Estimates for ideal, clean interfaces

Compound & Method & Remark & Ideal work of separation [J m⁻²] \\
\hline
cubic YB$_{12}$(111) on α-Ga(100) & ML-predicted r2SCAN+rVV10 & - & 2.28 \\
tetragonal Mo$_{3}$B$_{2}$(110) on orthorhombic BaCeO$_{3}$(001) & ML-predicted r2SCAN+rVV10 & this method failed a lab check: work of separation & 2.61 \\
cubic LiZn(100) on cubic SrTiO$_{3}$(100) & ML-predicted r2SCAN+rVV10 & this method failed a lab check: work of separation & 1.56 \\
tetragonal Ca$_{4}$Sb$_{2}$O(001) on trigonal Te(10$\bar{1}$0) & ML-predicted r2SCAN+rVV10 & - & 0.61 \\
interface between Os(0001) and matlockite-structured LaOBr(001) & ML-predicted r2SCAN+rVV10 & this method failed a lab check: a work of adhesion's change between two substrates & 0.58 \\
α-W(100) on tetragonal Dy$_{2}$O$_{2}$Te(101) & ML-predicted r2SCAN+rVV10 & this method failed a lab check: work of separation & 2.1 \\
Pa-3 MgSe2(110) on Fd-3m Si(110) & ML-predicted r2SCAN+rVV10 & - & 1.76 \\
kagome CoSn(20$\bar{2}$1) on hexagonal Hf(10$\bar{1}$0) & ML-predicted r2SCAN+rVV10 & - & 3.6 \\
fcc Au(111) on rock-salt InTe(100) & ML-predicted r2SCAN+rVV10 & - & 1.18 \\
monoclinic As$_{2}$Te$_{3}$(001) on monoclinic ZrO$_{2}$(110) & ML-predicted r2SCAN+rVV10 & - & 0.62 \\
hexagonal NiSb(10$\bar{1}$1) on orthorhombic Rh$_{2}$S$_{3}$(100) & ML-predicted r2SCAN+rVV10 & this method failed a lab check: work of separation & 1.79 \\
Pm-3m TmAu(100) on F-43m ZnTe(110) & ML-predicted r2SCAN+rVV10 & this method failed a lab check: work of separation & 1.72 \\
Cmcm Hf3AlN(001) on P63mc ZnO(10-10) & ML-predicted r2SCAN+rVV10 & this method failed a lab check: work of separation & 2.54 \\
orthorhombic TiGe$_{2}$(111) on wurtz-stannite Cu$_{2}$MgSiS$_{4}$(010) & ML-predicted r2SCAN+rVV10 & this method failed a lab check: work of separation & 0.46 \\
P42/mnm CoF2(100) on Fm-3m SrS(100) & ML-predicted r2SCAN+rVV10 & - & 0.7 \\
tetragonal Pd$_{4}$S(100) on orthorhombic YGe(001) & ML-predicted r2SCAN+rVV10 & - & 3.37 \\
Pm-3m HoRh(110) on Fd-3m ZrW2(110) & ML-predicted r2SCAN+rVV10 & - & 3.66 \\
I4122 CdAs2(100) on Fm-3m ZrO2(111) & ML-predicted r2SCAN+rVV10 & - & 0.57 \\
hexagonal Mo$_{2}$GaC(0001) on tetragonal CuBSe$_{2}$(103) & ML-predicted r2SCAN+rVV10 & this method failed a lab check: work of separation & 2.8 \\
tetragonal CoGa$_{3}$(001) on cubic InP(100) & ML-predicted r2SCAN+rVV10 & this method failed a lab check: work of separation & 2.64 \\
fluorite-type PtIn$_{2}$(111) on trigonal Sm$_{2}$O$_{2}$Se(01$\bar{1}$1) & ML-predicted r2SCAN+rVV10 & this method failed a lab check: work of separation & 0.68 \\
tetragonal MnAl(001) on fcc Pb(100) & ML-predicted r2SCAN+rVV10 & - & 1.73 \\
cubic LaH$_{2}$(110) on α-V$_{3}$S(100) & ML-predicted r2SCAN+rVV10 & - & 1.87 \\
rhombohedral ZnCO$_{3}$(10$\bar{1}$4) on orthorhombic GeSe(100) & ML-predicted r2SCAN+rVV10 & - & 0.37 \\
hexagonal K$_{3}$Bi(0001) on cubic CsF(110) & ML-predicted r2SCAN+rVV10 & - & 0.45 \\
rhombohedral CdCN$_{2}$(01$\bar{1}$2) on cubic Cs$_{2}$TeCl$_{6}$(110) & ML-predicted r2SCAN+rVV10 & - & 0.33 \\
hexagonal VB$_{2}$(10$\bar{1}$1) on cubic TbHg(111) & ML-predicted r2SCAN+rVV10 & - & 2.74 \\
interface between Al$_{3}$Sc(111) and MgB-terminated aluminium diboride-structured MgB$_{2}$(10$\bar{1}$4) & ML-predicted r2SCAN+rVV10 & this method has passed no lab check, and failed one on pairs that react & 2.2 \\
Pm-3m LuMg(110) on Fm-3m Pt(111) & ML-predicted r2SCAN+rVV10 & - & 4.97 \\
tetragonal TeO$_{2}$(101) on orthorhombic PtO$_{2}$(010) & ML-predicted r2SCAN+rVV10 & - & 0.5 \\
bcc Nb(100) on orthorhombic Ag$_{2}$SO$_{4}$(011) & ML-predicted r2SCAN+rVV10 & this method failed a lab check: work of separation & 2.65 \\
CuZn(110) on PtSi(210) (MnP structure) & ML-predicted r2SCAN+rVV10 & this method has passed no lab check, and failed one on pairs that react & 2.38 \\